Q: What does ML-DFT (r2SCAN) give for a-SiO2/(Ba,Zr)Ox/a-HfO2 (interlayer with Ba:Zr = 50:50 and 3.6×10¹⁴ cations cm⁻²) (remark: a learned potential made the glass; this method failed a lab check; the HfO2 is largely crystalline)?
A: The ΔVth is -0.860 V.

Task: estimate the ML-HSE06+SOC result for the interface of GaSb with CdS0.75Te0.25 grown on In0.75Al0.25As(001) (remark: this method failed a lab check).
Answer: ΔEv (first layer relative to the second layer) 1.41 eV

Task: estimate the ML-r2SCAN+rVV10 result for H2Te2O3F4 (space group #43).
Answer: estimated bandgap 5.15 eV

Task: estimate the ML-DFT (r2SCAN) result for V3B2 on top of H-terminated diamond(100).
Answer: specific interface energy γi 3.56 J/m²

Q: What does ML-DFT (r2SCAN) give for Sr6Ca8Sc4Al3Ga3Ge6 (space group P-4m2)?
A: The plasma frequency is 1.37 eV.

Q: What does ML-DFT (r2SCAN) give for the (10-11) face of Ca2Ag12Ga5 intermetallic (space group #166)?
A: The electron work function is 3.97 eV.

Q: What does ML-r2SCAN+rVV10 give for R-3 ZnGeO3(0001) on Pbcn AlTaO4(010) (remark: this method failed a lab check)?
A: The ideal work of separation is 1.48 J/m².

Q: What does ML-DFT (r2SCAN) give for amorphous SiO2/HfO2 with an oxide layer of 50% B and 50% Ge (remark: a learned potential made the glass; this method failed a lab check; the HfO2 is largely crystalline)?
A: The ΔVth is -0.146 V.

Task: estimate the ML-DFT (r2SCAN) result for Pd5Ga2Ni intermetallic (space group #139).
Answer: plasma frequency 3.44 eV

Q: What does an ML model of a dielectric-dependent hybrid+SOC give for the interface of LaScO3 with KTaO3 grown on AgSbO3(001) (remark: this method failed a lab check)?
A: The ΔEv (first layer relative to the second layer) is 0.27 eV.

Task: estimate the ML-r2SCAN+rVV10 with HSE06 band edges result for the interface between Fe(110) and MgAl2O4(001).
Answer: Schottky barrier Φn 3.01 eV

Task: estimate the ML-r2SCAN with HSE06 band edges result for a chromium substitutional on dysprosium in Dy2SeS2 (space group #14) (in the growth that favours it most) (remark: further charges may be stable).
Answer: defect formation enthalpy with the Fermi energy at midgap 1.20 eV

Task: estimate the ML-hybrid DFT (HSE06) result for the (110) face of strontium tungstate (space group #13) (from the bulk band edges).
Answer: valence band maximum below the vacuum level 7.78 eV

Task: estimate the ML-r2SCAN+rVV10 result for the interface between Pb(001) and V2O5(001) (remark: this method failed a lab check).
Answer: ideal work of separation 0.72 J/m²

Task: estimate the ML-r2SCAN+rVV10 result for amorphous Mg48Ta37Hf15 oxide (remark: a learned potential made the glass).
Answer: density 6.70 g/cm^3

Q: What does ML-r2SCAN with HSE06 band edges give for TaAl3 on top of InP(100) (remark: this method failed a lab check)?
A: The Schottky barrier Φn is 0.22 eV.